Calculated results with some random noise added

approximate HSE06 run on 3C-SiC [F-43m, No. 216], B-vacancy pair (B_Si–Va_Si) (remark: B_Si–v_Si(0) can rearrange into a lower defect; B_Si–v_Si can rearrange into a lower defect; v_Si can rearrange into a lower defect) finished: pairing energy (positive means attraction) for (B_Si-Va_Si)^{0} from B_Si^{0} + Va_Si^{0} = 0.65 eV
approximate HSE06 run on Si, Ga-C pair (Ga_Si–C_i) finished: pairing energy (positive means attraction) for neutral defects = 1.49 eV
approximate HSE06 run on α-Al2O3 [R-3c, No. 167], Ti-Zr pair (Ti_Al–Zr_Al) finished: pairing energy (positive means attraction) for neutral defects = 1.26 eV
approximate HSE06 run on InP, C-Mg pair (C_P–Mg_In) finished: pairing energy (positive means attraction) for Fermi energy at mid-gap = -0.17 eV